Output of a DFT surrogate for real and hypothetical materials:

When BaLaAu2 (P4/mmm, No. 123) is calculated with ML-r²SCAN, the light transmittance τ_v of a 10 nm layer is 47.9 %.
When Ti2Mn3Se2S4 (P2/m) is calculated with ML-r2SCAN+rVV10, the imaginary dielectric function ε_2 (interband only) at 3 eV is 7.59.
We ran ML-r²SCAN on Ca3Ag2 (P42/mnm) and found that its imaginary dielectric function ε_2 (interband only) at 2 eV is 6.00.
We ran ML-r2SCAN + SOC on Ca3CeTh2As6 (C2/m, No. 12) and found that its E_g (r2SCAN+SOC) is 0.57 eV.